Machine-learning estimates for possibly hypothetical materials (not calculations).

Calculations on triclinic Sc₁₅Ge₄Pt₅ in P1̄ with ML-r²SCAN yield a free-carrier plasma frequency of 1.3 eV.

With ML-r²SCAN, we obtain for orthorhombic ScBaAgSi₃ in Fmmm a free-carrier plasma frequency of 2.8 eV.

Calculations on tetragonal Y₂Cu₂Al in P4/mbm with ML-r²SCAN yield a free-carrier plasma frequency of 4.0 eV.

With ML-r²SCAN, we obtain for rhombohedral Nb₂FeSiNi₄ in R3̄m a free-carrier plasma frequency of 2.7 eV.

With ML-r²SCAN, we obtain for rhombohedral Er₂Rh₃Sn in R3̄m a free-carrier plasma frequency of 4.3 eV.

With ML-r²SCAN, we obtain for hexagonal La₂O₂AlSn₃ in P6₃mc a free-carrier plasma frequency of 3.4 eV.

With ML-r2SCAN+rVV10, we obtain for monoclinic Co₆SiP₂ in P2/m a free-carrier plasma frequency of 2.1 eV.

With ML-r²SCAN, we obtain for cubic Mg₃Pd₂Al in Fd3̄m a free-carrier plasma frequency of 4.4 eV.

Calculations on orthorhombic RbBa₃Si₄ in Pmmn with ML-r2SCAN+rVV10, from the Fermi surface yield a mean plasma frequency of 1.7 eV.

Calculations on triclinic Ba₂As₂Pd₃PtS in P1 with ML-r2SCAN+rVV10 yield a free-carrier plasma frequency of 2.5 eV.

With ML-r²SCAN, we obtain for triclinic TiNb₄Ir₅ in P1̄ a free-carrier plasma frequency of 4.9 eV.

Calculations on trigonal InGa₂Ge₃ in P3m1 with ML-r²SCAN yield a free-carrier plasma frequency of 4.0 eV.